Properties predicted by machine learning for materials that may not exist (not calculations):

formula & space group & theory & ε$_2$^inter(5 eV) \\
\hline
SrCrSnAs2 & R-3m & ML-r2SCAN meta-GGA & 8.8 \\